Compound	Symmetry	System	Theory	Result
CaMg3Al2	C2/m	(001) surface	ML-RPBE	CO adsorption energy using the revised PBE functional of Hammer, Hansen and Nørskov -0.65 eV
Rh2TiPt(112) surface	I4/mmm	-	an ML model of the study of adsorption in HSE06 (starting from r²SCAN's structures)	adsorption energy E_ads of CO calculated with the HSE06 hybrid functional -2.12 eV
Zr5Hf6(010) surface	Cmmm	-	ML-r²SCAN	fluorine adsorption energy calculated with the r²SCAN functional -2.81 eV
Na2CeYTe4(10-1) surface	P2/m	-	an ML model of the study of adsorption in HSE06 (starting from r²SCAN+rVV10's structures)	energy of sulfur adsorption with the Heyd–Scuseria–Ernzerhof (HSE06) functional -0.22 eV
Ti7Si3(011) surface	Fmmm	-	ML-RPBE	RPBE-calculated oxygen adsorption energy ΔE_O* -3.01 eV
AuTi(10-10) surface	P63/mmc	-	ML-r²SCAN	carbon adsorption energy calculated with the r²SCAN functional 1.50 eV
C10H7Br2NO2(11-1) surface	P-1	-	an ML model of the study of adsorption in HSE06 (starting from r²SCAN's structures)	energy of hydrogen adsorption with the Heyd–Scuseria–Ernzerhof (HSE06) functional 0.48 eV
BaBeSnS4(100) surface	Fdd2	-	an ML model of the study of adsorption in HSE06+D4 (starting from r²SCAN+rVV10's structures)	HSE06+D4 adsorption energy of hydrogen 0.63 eV
Sr3Rh4Ge4(310) surface	I-43m	-	ML-RPBE	CH3 adsorption energy using the revised PBE functional of Hammer, Hansen and Nørskov 0.45 eV
Ti2AuSn(001) surface	P4/mmm	-	ML-RPBE	RPBE-calculated hydrogen adsorption energy ΔE_H* -0.57 eV
HfMg4Pd2RhAu6(112) surface	Pmmm	-	ML-RPBE	CO adsorption energy using the revised PBE functional of Hammer, Hansen and Nørskov -1.51 eV
TmAgGe(0001) surface	P-62m	-	ML-RPBE	RPBE-calculated hydrogen adsorption energy ΔE_H* -0.67 eV
Sc3TiN4(010) surface	Cmmm	-	ML-RPBE	RPBE-calculated hydrogen adsorption energy ΔE_H* 0.29 eV
Mg3As5Au2(110) surface	P4/mbm	-	ML-r²SCAN	carbon adsorption energy calculated with the r²SCAN functional 3.67 eV
La2NiI2(11-20) surface	R-3m	-	ML-RPBE	RPBE-calculated nitrogen adsorption energy ΔE_N* -1.03 eV
Y3Rh2Si2(101) surface	Pbcm	-	an ML model of the study of adsorption in HSE06 (starting from r²SCAN's structures)	energy of hydrogen adsorption with the Heyd–Scuseria–Ernzerhof (HSE06) functional -1.03 eV
Ga3Ge2(0001) surface	P-3m1	-	ML-BEEF-vdW, on RPBE's structures	energy of adsorption Ead of oxygen at the BEEF-vdW level 0.14 eV
AgZr7O16(-111) surface	P1	-	an ML model of the study of adsorption in HSE06 (starting from r²SCAN's structures)	adsorption energy E_ads of OH calculated with the HSE06 hybrid functional 1.27 eV
BaSr2GeO5(111) surface	Pbam	-	ML-RPBE	RPBE-calculated hydrogen adsorption energy ΔE_H* -0.05 eV
LiBaYO3(110) surface	Cmcm	-	ML-RPBE	RPBE-calculated carbon adsorption energy ΔE_C* 4.44 eV
Y2Ni3Si(100) surface	Pca21	-	ML-RPBE	RPBE-calculated oxygen adsorption energy ΔE_O* -1.95 eV
Ta4OsSi3(411) surface	I4/mcm	-	ML-RPBE	RPBE-calculated oxygen adsorption energy ΔE_O* -1.92 eV
NiIr2S4(100) surface	Fd-3m	-	ML-RPBE	OH adsorption energy using the revised PBE functional of Hammer, Hansen and Nørskov 0.47 eV
Ti6V4Au3S18	C2/m	(201) surface	ML-BEEF-vdW, on RPBE's structures	energy of adsorption Ead of oxygen at the BEEF-vdW level 0.14 eV
Ti3C2(01-17) surface	P-3m1	-	ML-RPBE	RPBE-calculated hydrogen adsorption energy ΔE_H* -1.07 eV
Mn5Si2N	I4/mcm	(101) surface	ML-r²SCAN	hydrogen adsorption energy calculated with the r²SCAN functional -0.68 eV
Zr3Si(100) surface	Pm-3n	-	ML-BEEF-vdW, on RPBE's structures	energy of adsorption Ead of hydrogen at the BEEF-vdW level -0.97 eV
NbPd2(121) surface	Immm	-	ML-r²SCAN	fluorine adsorption energy calculated with the r²SCAN functional -1.79 eV
Zr2Cu7(20-1) surface	C2/m	-	ML-RPBE	RPBE-calculated oxygen adsorption energy ΔE_O* -1.77 eV
Hf3MnIr2(010) surface	Cmmm	-	ML-RPBE	RPBE-calculated oxygen adsorption energy ΔE_O* -1.73 eV
GdVSiRu3Rh8(001) surface	Pmm2	-	an ML model of the study of adsorption in HSE06+D4 (starting from r²SCAN's structures)	HSE06+D4 adsorption energy of hydrogen -0.93 eV
Sb2AsTe2(010) surface	C2/m	-	ML-r²SCAN	adsorption energy of HCOO calculated with the r²SCAN functional -1.03 eV